Estimated by a model fitted to DFT

Task: estimate the ML-HSE06 result for a nearest-neighbor pair of substitutional Fe on the In sublattice and a F atom occupying an O site in bixbyite In2O3 in Ia-3.
Answer: binding energy with pair and constituents neutral 0.79 eV

Q: What does surrogate HSE06 give for interstitial H directly beside Co at an interstitial site in theta-Al2O3 in C2/m?
A: The binding energy in the neutral charge state is 3.38 eV.

Task: estimate the ML-predicted HSE06 result for the Li_Zn-Mn_i complex in ZnTe in F-43m.
Answer: pair binding energy (Li_Zn(-1) + Mn_i(0) → Li_Zn–Mn_i(-1)) 0.21 eV

Q: What does surrogate HSE06 give for F on O's site next to interstitial vanadium (V, which isn't a vacancy) in monoclinic HfO2 in P21/c?
A: The association energy ((F_O–vanadiumᵢ)⁴⁺ formed from F_O⁺ + vanadiumᵢ³⁺, positive means attraction) is -0.67 eV.

Q: What does ML-HSE06 give for the C_As-Mn_In complex in In0.5Ga0.5As, with In and Ga in alternate (001) planes (the real alloy is mostly random)?
A: The defect-pair binding energy for C_As(-1) + Mn_In(-1) → C_As–Mn_In(-2) is -0.47 eV.

Task: estimate the surrogate HSE06 result for interstitial hydrogen beside substitutional beryllium on the hafnium sublattice in HfZrO4 in Pc (an ordered alloy).
Answer: binding energy of the -1 complex 1.36 eV

Task: estimate the ML-HSE06 result for fluorine on the nitrogen site beside arsenic substituting for nitrogen in wurtzite GaN.
Answer: energy released by the reaction As_N(0) + F_N(+2) → As_N–F_N(+2) 0.21 eV

Task: estimate the surrogate HSE06 result for the nearest-neighbour configuration of the Se-on-C substitution and interstitial C in 4H-SiC in P63mc.
Answer: binding energy of the neutral pair 2.5 eV

Q: What does surrogate HSE06 give for Cd on In's site next to Li on In's site in zinc-blende InP?
A: The neutral complex dissociation energy is 0.57 eV.

Task: estimate the estimated HSE06 result for a nearest-neighbor pair of P at an O site and N in place of one O atom in romarchite (SnO).
Answer: pair binding energy (N_O(-1) + P_O(-1) → N_O–P_O(-2)) -0.19 eV

Task: estimate the ML-estimated HSE06 result for Mg on Cd's site next to a vacancy of Cd in zinc-blende CdTe in F-43m.
Answer: complex binding energy with E_F at the conduction band's bottom 0.04 eV

Q: What does estimated HSE06 give for a single H interstitial and an interstitial K atom side by side in α-quartz SiO2 in P3221?
A: The binding energy of the pair in charge state +2 is -0.99 eV.

Q: What does ML-estimated HSE06 give for S on Ge's site next to vanadium (V, which isn't a vacancy) on Ge's site in diamond-cubic Ge in Fd-3m?
A: The complex binding energy (energy released on pairing) for p-type limit, E$_F$ = E$_v$ is 0.68 eV.

Task: estimate the surrogate HSE06 result for the Zn_Si-Fe_i pair in silicon.
Answer: binding energy associated with Zn_Si(-2) + Fe_i(+1) → Zn_Si–Fe_i(-1) 1.3 eV

Task: estimate the surrogate HSE06 result for one Ga atom in place of a host N atom in the first coordination shell of one H atom in an interstitial position in h-BN in P63/mmc.
Answer: binding energy with the Fermi level at the valence band's top -0.13 eV

Task: estimate the ML-estimated HSE06 result for the nearest-neighbour pair of Y on the Zn sublattice and Ge at a site normally held by In in InGaZnO4 in P2/m (an ordered alloy).
Answer: complex binding energy with E_F at mid-gap -0.15 eV

Task: estimate the ML-HSE06 result for Ba at a site normally held by Be in the first coordination shell of an extra H atom between lattice sites in wurtzite BeO in P63mc.
Answer: stabilization energy of the pair in Ba_Be(-2) + H_i(-1) → Ba_Be–H_i(-3) -0.12 eV

Task: estimate the estimated HSE06 result for an As atom occupying a N site next to a N_i interstitial in wurtzite AlN.
Answer: binding energy for all-neutral constituents 0.61 eV

Task: estimate the estimated HSE06 result for Zr on the Sr site beside Sc in place of one Ti atom in tetragonal SrTiO3 in I4/mcm.
Answer: binding energy (positive if they attract) (Sc_Ti(-1) + Zr_Sr(+2) → Sc_Ti–Zr_Sr(+1)) 0.07 eV

Task: estimate the ML-HSE06 result for Ag on Zn's site next to interstitial Cu in wurtzite ZnO in P63mc.
Answer: binding energy (positive if they attract) (Ag_Zn(0) + Cu_i(+1) → Ag_Zn–Cu_i(+1)) 1.21 eV

Q: What does estimated HSE06 give for Re at a La site paired with interstitial Cu in hexagonal La2O3 in P-3m1?
A: The binding energy for Re_La(+3) + Cu_i(+2) → Re_La–Cu_i(+5) is -0.05 eV.

Task: estimate the ML-HSE06 result for the Li interstitial with Cl occupying one O site as its nearest neighbour in monoclinic ZrO2.
Answer: complex binding energy with E_F at the host's own trapped hole's level -0.28 eV

Task: estimate the ML-estimated HSE06 result for Si on Ga's site next to interstitial Cl in ZB GaAs.
Answer: binding energy for all-neutral constituents 1.26 eV

Task: estimate the ML-estimated HSE06 result for an extra Cu atom between lattice sites with substitutional C on the Ga site as its nearest neighbour in 3C-GaP.
Answer: binding energy when E_F lies at mid-gap 0.52 eV

Q: What does ML-predicted HSE06 give for the first-neighbour pair formed by substitutional N on the O site and As on the Sn sublattice in rutile SnO2?
A: The binding energy (positive if they attract) (As_Sn(+1) + N_O(0) → As_Sn–N_O(+1)) is 0.32 eV.

Q: What does estimated HSE06 give for a W_Ca substitution paired with a Li_i interstitial in fluorite CaF2?
A: The neutral complex dissociation energy is 1.96 eV.

Q: What does ML-HSE06 give for one Cu atom in an interstitial position paired with S at a site normally held by O at nearest-neighbour distance in β-Ga2O3 in C2/m?
A: The binding energy (positive if they attract) (S_O(+2) + Cu_i(+2) → S_O–Cu_i(+4)) is -0.83 eV.

Q: What does ML-HSE06 give for the Ga_C-V_C pair in diamond?
A: The pair binding energy (Ga_C(-1) + v_C(-2) → Ga_C–v_C(-3)) is 6.52 eV.

Q: What does ML-HSE06 give for C on the Si sublattice and the Be-on-Si substitution side by side in β-Si3N4?
A: The binding energy for Be_Si(0) + C_Si(0) → Be_Si–C_Si(0) is 1.43 eV.

Task: estimate the surrogate HSE06 result for substitutional Mo on the Al site and substitutional Sr on the La site side by side in rhombohedral LaAlO3.
Answer: binding energy (positive if they attract) (between neutral defects) 4.03 eV

Q: What does surrogate HSE06 give for the Ba_Y-Hf_Y pair in bixbyite Y2O3?
A: The binding energy (attraction positive) for Ba_Y(-1) + Hf_Y(0) → Ba_Y–Hf_Y(-1) is 0.22 eV.

Q: What does ML-estimated HSE06 give for Se at a S site next to a Sn atom occupying a Mo site in 2H-MoS2 in P63/mmc?
A: The energy released by the reaction Se_S(0) + Sn_Mo(-2) → Se_S–Sn_Mo(-2) is -0.05 eV.